Properties predicted by machine learning for possibly hypothetical materials

[ML-r2SCAN+rVV10] amorphous Ag68Ta32 oxide (remark: a learned potential made the glass): formation energy per atom (E_form) = -1.76 eV/atom
[ML-r²SCAN] amorphous Cu75P17Si8 (remark: a learned potential made the glass): formation energy per atom (E_form) = -0.01 eV/atom
[ML-r2SCAN+rVV10] amorphous C42In58 at 2.116 g/cm³ (remark: a learned potential made the glass): formation energy per atom (E_form) = 0.23 eV/atom
[ML-r2SCAN+rVV10] In25Hf10.7Zn2.7O61.6 glass (remark: a learned potential made the glass): formation energy per atom (E_form) = -2.37 eV/atom
[ML-r2SCAN+rVV10] Hf20Ti9.2Nb3.6O67.3 glass (remark: a learned potential made the glass): formation energy per atom (E_form) = -3.52 eV/atom
[ML-r2SCAN+rVV10] amorphous Sb17Si7Te76 (remark: a learned potential made the glass): formation energy per atom (E_form) = 0.05 eV/atom
[ML-r2SCAN+rVV10] In23.6Zn12.4Sn5.4O58.6 glass (remark: a learned potential made the glass): formation energy per atom (E_form) = -1.71 eV/atom
[ML-r2SCAN+rVV10] amorphous Mg57Ta35B8 oxynitride with 14% N (remark: a learned potential made the glass): formation energy per atom (E_form) = -2.72 eV/atom
[ML-r2SCAN+rVV10] W18.2Ba13.7O68.2 glass (remark: a learned potential made the glass): formation energy per atom (E_form) = -2.73 eV/atom
[ML-r2SCAN+rVV10] Y13.4Si9.8Al9.4Mg6.7O60.6 glass (remark: a learned potential made the glass): formation energy per atom (E_form) = -3.36 eV/atom
[ML-r2SCAN+rVV10] phosphorus-selenium glass (42 at.% P and 58 at.% Se) (remark: a learned potential made the glass): formation energy per atom (E_form) = 0.01 eV/atom
[ML-r2SCAN+rVV10] indium-tellurium glass (29 at.% In and 71 at.% Te) (remark: a learned potential made the glass): formation energy per atom (E_form) = -0.20 eV/atom
[ML-r2SCAN+rVV10] amorphous Ge48In42Si10 oxide (remark: a learned potential made the glass): formation energy per atom (E_form) = -1.87 eV/atom
[ML-r2SCAN+rVV10] silicon-arsenic-antimony-sulfur glass (20 at.% Si, 23 at.% As, 24 at.% Sb and 33 at.% S) (remark: a learned potential made the glass): formation energy per atom (E_form) = -0.24 eV/atom
[ML-r2SCAN+rVV10] Al25.6Bi9.2La5.2O60 glass (remark: a learned potential made the glass): formation energy per atom (E_form) = -2.87 eV/atom
[ML-r2SCAN+rVV10] Ti21.8W14.5O17.2N46.5 glass (remark: a learned potential made the glass): formation energy per atom (E_form) = -1.62 eV/atom
[ML-r2SCAN+rVV10] SiB7.667C24.667 glass (ρ = 2.778 g/cm³) (remark: a learned potential made the glass): formation energy per atom (E_form) = 0.53 eV/atom
[ML-r2SCAN+rVV10] indium-germanium-arsenic-tellurium glass (24 at.% In, 8 at.% Ge, 8 at.% As and 60 at.% Te) (remark: a learned potential made the glass): formation energy per atom (E_form) = -0.14 eV/atom
[ML-r2SCAN+rVV10] amorphous Al83Zn17 oxide (remark: a learned potential made the glass): formation energy per atom (E_form) = -2.99 eV/atom
[ML-r2SCAN+rVV10] non-crystalline Si–Na–Ti–O (29.6 at.% Si, 3.9 at.% Na, 1.8 at.% Ti and 64.7 at.% O) (remark: a learned potential made the glass): formation energy per atom (E_form) = -2.95 eV/atom
[ML-r2SCAN+rVV10] amorphous Si83Ta17 oxide (remark: a learned potential made the glass): formation energy per atom (E_form) = -2.98 eV/atom
[ML-r²SCAN] amorphous Co74B19Fe7 (remark: a learned potential made the glass): formation energy per atom (E_form) = 0.03 eV/atom
[ML-r2SCAN+rVV10] molybdenum-scandium-carbon glass (37 at.% Mo, 28 at.% Sc and 35 at.% C, ρ = 2.402 g/cm³) (remark: a learned potential made the glass): formation energy per atom (E_form) = -0.03 eV/atom
[ML-r2SCAN+rVV10] Si18.7Sr10.2B9Mg2.9O49.8N9.5 glass (remark: a learned potential made the glass): formation energy per atom (E_form) = -2.69 eV/atom